Bi dissolved in Co (hcp) at 400 K / ML-r²SCAN / free energy of segregation to grain boundaries: -0.96 eV
As2Ba2Fe(1 0 0) slab (space group Pbam) / ML-r²SCAN / surface energy: 0.57 J/m2
AlNaO8V3 (space group R-3m), Vac_Al[0] center, Al-rich chemical potentials / ML-r2SCAN+U / defect formation energy: 7.71 eV
Al8Bi4Ir3Pd9 (space group P3) / ML-r²SCAN / predicted band gap: 0.00 eV
amorphous Ge52Si48 oxynitride with 32% N / ML-r2SCAN+rVV10 (remark: a learned potential made the glass) / Young's modulus: 95 GPa
SrHfO3/Ba0.5Ca0.5Zr0.25Hf0.75O3 on SrTiO3(001) / an ML model of a dielectric-dependent hybrid + SOC (remark: this method failed a lab check) / hole barrier from the first layer into the second: 0.02 eV
Bi3LiO8(1 1 1) slab (space group Cmmm) / an ML model of the study of adsorption in HSE06+D4 (starting from r2SCAN's structures) / adsorption energy of H by HSE06+D4: -2.79 eV
Ga2SSn (space group I-42d), As_Sn center, in the growth limit that most favours this defect / ML-r2SCAN with HSE06 band edges (remark: further charges may be stable) / formation energy with Fermi level in mid gap: 0.55 eV
In0.3125Al0.6875As0.5625Sb0.4375/In0.375Al0.375Ga0.25As on GaAs0.3125Sb0.6875(001) / ML-HSE06 + SOC (remark: this method failed a lab check) / electron barrier from the first layer into the second: -0.60 eV
CuPdTeO6 (space group P321) / ML-r²SCAN / electronic permittivity by r2SCAN: 8.1
As2CaO10P2 (space group P1) / ML-r2SCAN+U and HSE06 / static permittivity: 8.3
(B,Mg)Ox-inserted amorphous SiO2/HfO2 (inserted cations: 75% B, 25% Mg) / ML-r²SCAN (remark: a learned potential made the glass; this method failed a lab check; the HfO2 is largely crystalline) / threshold shift: -0.269 V
melt-quenched amorphous Si18Zr12.8Mg3.8O65.4 / ML-r2SCAN+rVV10 (remark: a learned potential made the glass) / density: 3.53 g/cm³
melt-quenched amorphous Si20.9B7.8Ta5.1O66.2 / ML-r2SCAN with HSE06's shift (remark: a learned potential made the glass; this method failed a lab check) / predicted Tauc gap: 5.65 eV
Ge5In2Mn2Zr5 (space group P4/mbm) / ML-r²SCAN / shear modulus: 66 GPa
CdAs2 (110) (I4122) covered by BaTiO3 (11-20) (R3m) / ML-r2SCAN+rVV10 with HSE06 band edges / valence offset (film less substrate): -2.93 eV